Estimates, from a fitted model

For each compound: ML-estimated enthalpy of formation [eV/atom]; ML-estimated Debye temperature Θ_D [kelvin]; ML-estimated total thermal conductivity [W m⁻¹ K⁻¹]
In2Rh is -0.41 267 31.5
Rb6Ni5O6F17 is -1.8 218 1.25
MnInGaTe3.95Se0.05 is -0.45 180 1.64
K2PdO3 is -1.2 316 3.25
SnH is 0.15 209 11.7
CsIBr2 is -1.2 103 0.413
Ba0.9Sr0.1F2 is -4.2 286 3.58
Sr3F2 is -2.4 224 7.2
VPW is -0.58 450 12.2
Na2H2WO5 is -1.9 305 1.83
Ag3B3F18Fe2 is -2.4 240 1.19
Li2H8SO4 is -1.2 412 1.78
GdCoO3 is -2.6 463 5.6
F6HfNa2 is -3.7 337 2.57
Ca4Fe6SeO16 [#27] is -2.2 487 3.41
V3N5 is -0.70 632 15.3
Cs2RePbI2Br6 is -1.1 97.9 0.312
Sr2GdRh5S11 is -1.1 307 2.34
CrPb2 is 0.12 139 5.9
SbMg is -0.37 248 2.90
CaN5SH2 is -0.19 377 2.41
Na5Ni3F14 is -2.4 351 2.56
ZnB2I6Br2 is -0.41 109 0.81
Ni2C is 0.07 448 26.5